At the ML-r2SCAN with hybrid band edges level, a-La$_{0.6}$Sc$_{0.4}$O$_{1.5}$ deposited on InAs (remark: a learned potential made the glass; this method failed a lab check) shows an electron barrier of 3.4 eV. At the ML-r2SCAN+rVV10 level, Ba$_3$Cu$_3$Bi$_4$ [I$\bar{4}$3d] (remark: without LO-TO splitting) shows a top optical phonon of 148 cm⁻¹. According to ML-r2SCAN+rVV10, La$_3$Cu$_4$Sn$_3$MoAs$_6$ [I4/mmm] (remark: without LO-TO splitting) has a top optical phonon of 236 cm⁻¹. At the ML-r2SCAN, quasi-harmonic to first order level, Y$_2$Al$_2$Ge$_3$ [C2/m] shows a mean linear thermal expansion at 300 K by r2SCAN of 11 10⁻⁶/K.